Estimates, from a fitted model

Columns: ML-estimated direct gap [electron-volts]; ML-estimated enthalpy of formation [eV per atom]; ML-estimated volume per atom V₀ [Å³]; ML-estimated Debye temperature [K]
NiTe₄Ga₂: 0.65, -0.40, 27.2, 190
MoSiO₄: 2.0, -2.5, 10.38, 660
La₃AgPdS₇ (No. 173): 2.0, -1.7, 22.6, 270
GeP₃Si₃: 1.5, -0.24, 19.95, 450
PrBiO₃: 3.4, -2.5, 16.04, 280
K₂Nb₄O₁₁: 4.0, -2.8, 14.59, 410
Zn₀.₀₆Cu₀.₉₄SeO₃: 2.4, -0.9, 12.74, 330
AgZn2YS4: 2.7, -1.3, 21.2, 280
Sr₅Mg₇P₈: 2.5, -1.1, 24.0, 400